Surrogate-model predictions for materials that may not exist (not first-principles results)

At the ML-r2SCAN+rVV10 level, Cr2Se6ZnZr in Cm shows a predicted band gap of 0.45 eV.

According to ML-r2SCAN+rVV10, the Pt3Sn(111)/Ti-terminated Ti3AlC2(0001) interface (remark: this method failed a lab check) has a work of separation of 5.08 J/m².